| Compound | Symmetry | Case | Method | Remark | Result |
|---|---|---|---|---|---|
| bcc cobalt metal | - | single silicon impurity atom | ML-r2SCAN meta-GGA | - | heat of solution from its element -1.2 eV |
| a-Si$_{0.8}$P$_{0.2}$O$_{2.1}$/Ge insulator-semiconductor interface | - | - | ML-r2SCAN with hybrid band edges | a learned potential made the glass; this method failed a lab check | electron barrier 4.4 eV |
| SrInAlGeO$_6$ | P$\bar{1}$, no. 2 | - | ML-r2SCAN meta-GGA | - | energy of formation -2.5 eV per atom |
| NaSbO$_3$/Ba$_{0.5}$Sr$_{0.5}$Hf$_{0.25}$Ti$_{0.75}$O$_3$, pseudomorphic on K$_{0.5}$Na$_{0.5}$TaO$_3$(001) | - | - | an ML model of a dielectric-dependent hybrid + spin-orbit coupling | this method failed a lab check | electron barrier from the first layer into the second 1.3 eV |